Machine-learning estimates for possibly hypothetical materials (not calculations).

crystal & space group & theory & elastic constant (C13) [GPa] \\
\hline
I4C2TeSe & P-6m2 & ML-DFT-r2SCAN & 5 \\
BaLa2Rh & R-3m & ML-DFT-r2SCAN & 11 \\